Task: estimate the ML-DFT-r2SCAN result for a neutral C vacancy defect in Y3C (space group R-3m) (C-rich conditions).
Answer: defect formation energy 1.43 eV

Task: estimate the ML-DFT-r2SCAN result for NaTeO2Cl (space group P2_1/m).
Answer: optical dielectric constant 3.48

Q: What does ML-r2SCAN+rVV10 give for an As(0001) contact to monolayer SnS?
A: The work per unit area to rigidly separate the interface is 0.34 J/m².

Q: What does ML-DFT-HSE06 give for BiFe(AlO3)2 (space group R-3)?
A: The estimated band gap Eg is 3.20 eV.

Q: What does ML-HSE06+SOC give for the Al0.8125Ga0.1875Sb/Al0.0625Ga0.9375Sb interface (substrate: GaSb(110)) (remark: this method failed a lab check)?
A: The CBO (Al0.0625Ga0.9375Sb − Al0.8125Ga0.1875Sb) is -0.40 eV.

Task: estimate the ML-DFT-r2SCAN result for Be/BAs(110).
Answer: interface energy 1.92 J/m²

Task: estimate the ML-DFT-r2SCAN result for V2H/6H-SiC(0001).
Answer: interface energy 1.32 J/m²

Q: What does ML-r2SCAN+rVV10 give for bilayer LuOI (remark: this method failed a lab check)?
A: The W_sep is 0.265 J/m².